Estimated by a model fitted to DFT

According to surrogate HSE06 hybrid DFT, Cr(i)-N(O) in baddeleyite-type hafnium(IV) oxide (remark: shallow levels aren't counted) has a transition level ε(2+/3+) measured down from the CBM of 4.1 eV.

According to ML-estimated HSE06 hybrid DFT, Ti(Ga)-Sb(Ga) in monoclinic indium gallium zinc oxide (space group No. 10) (ordered mixed crystal) has an E_bind (EF = Ev + Eg/2, energy cost of separating the pair) of -0.56 eV.

According to surrogate HSE06 hybrid DFT, Se(C)-Cl(C) in zinc-blende carborundum has an E_bind (Cl(C)• + Se(C)•• → (Cl(C)–Se(C))•••, energy cost of separating the pair) of -0.65 eV.

According to ML-estimated HSE06 hybrid DFT, V(C)-B(C) in cubic diamond (carbon) (remark: shallow levels aren't counted) has a transition level ε(2-/-) measured from the VBM of 3.28 eV.

At the ML-estimated HSE06 hybrid DFT level, La on Mo's site next to a vacancy of Mo in 2H-MoS2 (space group P63/mmc) shows an E_bind (La(Mo)′ + V(Mo)′′ → (La(Mo)–V(Mo))′′′, energy cost of separating the pair) of 0.78 eV.

According to surrogate HSE06 hybrid DFT, Ti(Ga)-B(Ga) in monoclinic gallium sesquioxide has an E_bind (neutral defects, energy cost of separating the pair) of 0.14 eV.

According to ML-predicted HSE06 hybrid DFT, B on Zr's site next to Mg on Hf's site in HfZrO4 (space group Pc) (an ordered alloy) (remark: shallow levels aren't counted) has a transition level ε(3-/-) measured down from the CBM of 3.86 eV.

At the ML-predicted HSE06 hybrid DFT level, Mg(Al)-Fe(Al) in sapphire (aluminum(III) oxide) shows an E_bind (Fe(Al)•• + Mg(Al)× → (Fe(Al)–Mg(Al))••, energy cost of separating the pair) of 0.43 eV.